# Properties predicted by machine learning

* Zn2Ge2Se6 (R-3): ML-r2SCAN+rVV10 (remark: without LO-TO splitting) ω_max(Γ) 298 cm⁻¹
* MnPt(110) covered by Al6Ge5(10-11), coincidence cell 3: ML-r2SCAN+rVV10 (remark: this method failed a lab check) W_sep 2.99 J/m²
* ZnO(0001) covered by VAu2: ML-r2SCAN with HSE06 band edges (remark: this method failed a lab check) electron injection barrier -0.59 eV
* hexagonal Ta2Cr3C4 (P6mm): ML-GGA-PBEsol shear elastic modulus 161 GPa